# A fitted model's guesses for possibly hypothetical materials (not calculations)

ML-r2SCAN+U predicts that the P₂MoTeO₈ (100) surface (No. 5) (from the bulk band edges) has an EA of 5.61 eV.
ML-r2SCAN+rVV10 predicts that the Bi₄SeS₅ (201) surface (No. 12) (from the bulk band edges) has an EA of 4.92 eV.